Surrogate-model predictions

According to ML-estimated HSE06, an In-for-Si substitution adjacent to a Be-for-C substitution in 4H-carborundum has an association energy (energy cost of separating the pair) for EF at the CBM of -1.44 eV.
At the ML-HSE06 level, a Co interstitial adjacent to a Si-for-O substitution in baddeleyite-type hafnium dioxide shows an association energy (energy cost of separating the pair) for Si(O)^•••• + Co(i)^•• → (Si(O)-Co(i))^•••••• of -1.05 eV.
According to ML-predicted HSE06, a Zn vacancy adjacent to an Y-for-Zn substitution in indium gallium zinc oxide [P2/m] (an ordered alloy) has an association energy (energy cost of separating the pair) for neutral defects of 2.57 eV.
According to ML-predicted HSE06, a W-for-Al substitution adjacent to a Mg-for-Al substitution in corundum (aluminium oxide) has an association energy (energy cost of separating the pair) for Mg(Al)′ + W(Al)^•• → (Mg(Al)-W(Al))^• of 0.92 eV.
At the estimated HSE06 level, a Cl interstitial adjacent to a Ge-for-Ga substitution in gallium(III) nitride shows an association energy (energy cost of separating the pair) for neutral defects of 1.22 eV.
At the ML-predicted HSE06 level, Nb on Ti's site next to interstitial C in anatase TiO2 [I41/amd] shows an association energy (energy cost of separating the pair) for Nb(Ti)^• + C(i)^•• → (Nb(Ti)-C(i))^••• of -0.03 eV.
At the surrogate HSE06 level, a vanadium interstitial adjacent to a Zn-for-In substitution in bixbyite indium sesquioxide shows an association energy (energy cost of separating the pair) for Zn(In)′ + vanadium(i)^••• → (Zn(In)-vanadium(i))^•• of 2.03 eV.
According to ML-predicted HSE06, a Na-for-Ga substitution adjacent to a Cl-for-O substitution in beta-gallia [C2/m] has an association energy (energy cost of separating the pair) for EF at the CBM of 1.29 eV.
At the ML-predicted HSE06 level, a vanadium interstitial adjacent to a Cu interstitial in elemental silicon shows an association energy (energy cost of separating the pair) for EF at the VBM of -0.34 eV.
According to ML-HSE06, a Ca-for-Zn substitution adjacent to an As-for-Zn substitution in zinc(II) oxide has an association energy (energy cost of separating the pair) for EF at the VBM of 0.14 eV.
According to ML-estimated HSE06, La on Be's site next to interstitial H in wurtzite BeO [P63mc] has an association energy (energy cost of separating the pair) for La(Be)′ + H(i)′ → (La(Be)-H(i))′′ of 0.42 eV.
At the ML-HSE06 level, an O-for-As substitution adjacent to a Ca-for-Ga substitution in gallium(III) arsenide shows an association energy (energy cost of separating the pair) for neutral defects of 2.61 eV.
According to estimated HSE06, Se on O's site next to Sn on Mg's site in MgO [Fm-3m] has an association energy (energy cost of separating the pair) for neutral defects of 0.45 eV.
At the surrogate HSE06 level, a Li interstitial adjacent to a Cr interstitial in aluminium nitride shows an association energy (energy cost of separating the pair) for Cr(i)′ + Li(i)^• → (Cr(i)-Li(i))^× of 1.27 eV.
According to estimated HSE06, a Lu-for-Zr substitution adjacent to a Hf-for-Zr substitution in m-zirconium oxide has an association energy (energy cost of separating the pair) for Hf(Zr)^× + Lu(Zr)^• → (Hf(Zr)-Lu(Zr))^• of 0 eV.
At the surrogate HSE06 level, a Be interstitial adjacent to a substitutional Si dopant in germanium shows an association energy (energy cost of separating the pair) for EF at midgap of 0.24 eV.
According to ML-predicted HSE06, an Y-for-Hf substitution adjacent to a Sc-for-Hf substitution in hafnium zirconate [Pc] (an ordered alloy) has an association energy (energy cost of separating the pair) for neutral defects of 0.9 eV.